Approximate values from a learned model.

ML-r2SCAN run on Cd3TeSe2 (Cc) finished: average LTC at 300 K excluding isotope scattering, from r2SCAN Boltzmann transport calculations = 3.8 W/m·K
ML-HSE06 run on PbTa2O6 (Pbcn) finished: static dielectric constant = 36.4
ML-HSE06 run on Li3DySn8O20 (Pmmn), (010) surface, from the bulk band edges (remark: 4f levels left out) finished: VBM depth below vacuum = 8.06 eV
ML-r2SCAN+rVV10 run on orthorhombic AlInN2 (100) [wurtzite (11-20)] covered by cubic CsAu (110) (remark: this method failed a lab check) finished: interfacial work of separation = 0.87 J m-2
ML-r2SCAN run on Nb5CN4 (P6_3/mmc), neutral vacant C site (Va_C), μ_C at the C-rich limit finished: energy of formation = 1.18 eV
ML-r2SCAN+rVV10 with HSE06 band edges run on AlB2-type YSi2 (11-20)/hexagonal SrP (10-10) interface (remark: this method failed a lab check) finished: φBn = 0.37 eV
ML-r2SCAN run on Sr(IO3)2 (P-1) finished: effective hole mass = 4.8 m0
ML-r2SCAN run on SrLu2Ag2GeSe7 (I-42m), (001) surface plane finished: VBM depth below vacuum = 5.63 eV
ML-r2SCAN+rVV10 on a learned potential's paths run on CdBiBSe4 (R3m), Cd migration by the vacancy mechanism, charge: 2, path: the easiest finished: migration energy = 0.79 eV
ML-r2SCAN run on ZrFe6P6 (P6/mmm) finished: predicted Eg = 0.00 eV
ML-r2SCAN+rVV10 with HSE06 band edges run on P6/mmm Li3N(10-10) on Cmcm InPO4(010) finished: valence-band offset (Li3N minus InPO4) = 3.28 eV
ML-r2SCAN run on B3In7Zr3S15 (Cm), (010) surface finished: VBM depth below vacuum = 5.21 eV